formula, symmetry, system, theory, remark, formation energy with the Fermi level at midgap [eV]
monoclinic barium indium oxide (Ba8In8O19), Cm, "Cl_O, growth conditions giving the lowest defect formation energy", ML-r2SCAN with HSE06 band edges, further charges may be stable, 1.1